| crystal | space group | functional | conduction-band spin splitting [meV] |
|---|---|---|---|
| KInSn2Cl6 | R3 | ML-r2SCAN + SOC | 131.8 |
| Cl4H2KRb | I422 | ML-r2SCAN + SOC | 0.0 |
| Cl10Na4RhY | P3221 | ML-r2SCAN + SOC | 0.7 |
| O6PSr2Y | I4/m | ML-r2SCAN + SOC | 0.0 |